Estimates for ideal, clean interfaces

{"formula": "W(110) [Im-3m] on a Pb(110) [Fm-3m] substrate", "xc": "ML-predicted r2SCAN+rVV10", "work of separation [J/m²]": 2.1}